A fitted model's guesses.

[ML-r2SCAN meta-GGA] MgPt7In2P2 in I4/mmm, #139: estimated VBM–CBM gap = 0.00 eV
[ML-r2SCAN meta-GGA] ZrPtCuSi2(02-21) surface in P3, #143: E_vac − EF = 4.43 eV
[ML-r2SCAN meta-GGA] Ni7Au3(001) surface in Pmm2, #25: E_surf = 1.17 J/m2
[ML-r2SCAN with HSE06's shift] glassy AlZnON (28.2 at.% Al, 23.1 at.% Zn, 15.6 at.% O and 33.2 at.% N) (remark: a learned potential made the glass; this method failed a lab check): estimated optical band gap (Tauc) = 2.88 eV
[ML-r2SCAN meta-GGA] Y2Nb2SiGe3O16 in P-1, #2 (remark: without LO-TO splitting): top zone-centre optical mode = 954 1/cm
[an ML model of a dielectric-dependent hybrid with spin–orbit coupling] BaHf0.75Ti0.25O3/Ba0.5Pb0.5ZrO3 heterojunction on a (001) BaZr0.75Sn0.25O3 substrate (remark: this method failed a lab check): valence band discontinuity ΔEv (positive if higher in BaHf0.75Ti0.25O3) = -0.50 eV
[ML-r2SCAN meta-GGA] RbBe4P3(001) surface in P4/mmm, #123: VBM depth below vacuum = 1.21 eV
[ML-HSE06 hybrid DFT] Ba7Ta16VO48 in P2/c, #13: estimated VBM–CBM gap = 2.78 eV
[an ML model of a learned potential] amorphous Si11Sb89: mass density = 5.48 g/cm³
[ML-r2SCAN meta-GGA] SmFe4B in Pm: Drude plasma energy ħΩ_p = 2.55 eV
[ML-HSE06 hybrid DFT] InGa3N4 in P-43m, #215, Ge_{Ga} center (remark: further charges may be stable): (+/0) CTL above the VBM = 2.11 eV
[ML-r2SCAN+rVV10 with HSE06 band edges] Rh(100) on ZnSe2(110), lattice match 4 (remark: this method failed a lab check): electron Schottky barrier = 1.12 eV
[ML-r2SCAN meta-GGA] Lu3Pd/amorphous Al2O3 (remark: a learned potential made the glass; this method failed a lab check): effective metal work function = 3.39 eV
[ML-r2SCAN+rVV10] TiAl3(112) covered by Ta(111) (remark: this method failed a lab check): interfacial work of separation = 3.58 J/m2
[ML-r2SCAN meta-GGA] AlRh3 in Pm-3m, #221, Rh_Al + Al_Rh antisite pair, charge: 0: energy cost of swapping two nearby atoms = 1.03 eV
[ML-DFT (PBEsol)] Ir4GaO3 in P4/m, #83: shear modulus = 70 GPa
[ML-RPBE] Hf5Mn4Co in P4/mmm, (001) surface: E_ads(N) from RPBE = -2.78 eV
[ML-r2SCAN meta-GGA] In2ZnPt in Fm-3m, #225, Pt_Zn + Zn_Pt antisite pair, charge: 0: energy cost of swapping two nearby atoms = 0.34 eV
[ML-r2SCAN meta-GGA] HfNb2P3(012) surface in Immm, #71: E_vac − EF = 4.21 eV
[ML-r2SCAN meta-GGA] Sc3Rh4Cd(10-11) surface in R-3m, #166: E_vac − EF = 3.78 eV
[ML-r2SCAN meta-GGA] Cl in the Ti matrix (T = 850 K): intergranular segregation free energy = -0.36 eV
[ML-r2SCAN+rVV10 with HSE06 band edges] Rh(111)/NaCl(001) (rock salt structure): electron Schottky barrier = 2.98 eV
[an ML model of a learned potential] glassy aluminum lanthanum silicon oxide (La/(Al+La+Si) = 0.42, Si/(Al+La+Si) = 0.05): mass density = 4.53 g/cm³
[ML-BEEF-vdW, on RPBE's structures] Li2ThV2 in I4/mmm, (001) surface: O adsorption energy (BEEF-vdW) = -2.49 eV